crystal	symmetry	theory	remark	result
ZrY2O5(101) surface	Pnma	ML-r2SCAN+rVV10	-	VBM depth below vacuum 6.0 eV
1L-Bi2Se3 on a Rh(111) electrode	-	ML-r2SCAN+rVV10 with HSE06 band edges	this method failed a lab check	Schottky barrier height for electrons -0.7 eV
β-Al0.5In0.25Ga1.25O3/β-Al1.25In0.25Ga0.5O3, pseudomorphic on β-Ga2O3(010)	-	an ML model of a dielectric-dependent hybrid + spin-orbit coupling	this method failed a lab check	conduction band offset (second layer relative to the first layer) 0.5 eV
VSr3O5(105) surface	Immm	ML-r²SCAN	-	VBM depth below vacuum 2.4 eV
Pt(111) on BaF2(110) (fluorite structure)	-	ML-r2SCAN+rVV10 with HSE06 band edges	-	Schottky barrier height for electrons 5.1 eV
amorphous Te62Si38 oxynitride with 16% N	-	ML-r2SCAN with HSE06's shift	a learned potential made the glass; this method failed a lab check	predicted Tauc band gap 3.4 eV
Hf2MnRh	Fm-3m	ML-r²SCAN	-	incompressibility 191 GPa
Ag3Mg	Pm-3m	ML-r2SCAN, from the Fermi surface	-	mean plasma energy ħω_p 8.8 eV
W2AlLiSi3N8	Pmma	ML-r2SCANh	-	enthalpy of formation -1.2 eV per atom
CaSnO3/PbZr0.5Ti0.5O3 on CaHf0.25Sn0.75O3(001)	-	an ML model of a dielectric-dependent hybrid + spin-orbit coupling	this method failed a lab check	valence band offset (first layer relative to the second layer) -1.8 eV
(NO)F·3HF	R3	ML-r2SCAN+rVV10	-	enthalpy of formation -1.1 eV per atom
V2Mn2O7	P21/c	ML-r2SCAN+U	-	predicted energy band gap 1.8 eV